# Neural-network predictions

compound & symmetry & theory & result \\
\hline
TaFeAs & F-43m & ML-DFT-r2SCAN & highest longitudinal phonon frequency at gamma 366 cm-1 \\
Ho7GaO8F8 & C2 & ML-DFT-r2SCAN & vibrational free energy (1000 K) -259 meV/atom \\